Approximate values: calculated results with some random noise added.

Based on approximate HSE06 with spin–orbit coupling, the hole barrier from the first layer into the second for the In0.25Al0.5625Ga0.1875P–Al0.6875Ga0.3125As0.125P0.875 heterointerface, coherently strained to (001)-oriented GaAs is estimated at about 0.02 eV.
The approximate HSE06 functional places the binding energy (positive if they attract) (between neutral defects) for F on O's site next to a vacancy of Sn in alpha-SnO (P4/nmm) at about 1.26 eV.
Approximate r2SCAN puts the lowest energy found relative to the nearest pair (charge -3, 3.66 Å apart) for N_O-C_O in monoclinic zirconium(IV) oxide (remark: a level of C_O–N_O may be missing) at about 0.23 eV.
With the approximate r2SCAN functional, the segregation energy (from the interior of Si) for Cl as an interstitial at the interface of Si0.5Ge0.5 on Si(110) (1.19×10¹⁴ per cm²) (remark: the alloy is an ordered stand-in) works out to about -0.4 eV.
Evaluating the segregation energy (from the interior of Ge) for substitutional B on Ge or Si sites at the Si0.5Ge0.5/Ge(001) interface (1.55×10¹⁴/cm²) (remark: the alloy is an ordered stand-in) with approximate HSE06 gives 0.0 eV.
Here the work of separation for the Hf(0001)–LiCl(001) interface (remark: this method failed a lab check: a work of adhesion's change between two substrates) is given by approximate r2SCAN+rVV10 as about 0.64 J/m².
At the approximate HSE06 level, the binding energy (positive if they attract) (between neutral defects) for In_Ga-Be_Ga in zinc-blende gallium monoarsenide (F-43m, no. 216) is -0.05 eV.
Next is a bilayer with SnSe2 on top of HfSSe, where approximate r2SCAN+rVV10 with HSE06 band edges puts the electron barrier from the lower sheet into the upper at -0.35 eV.
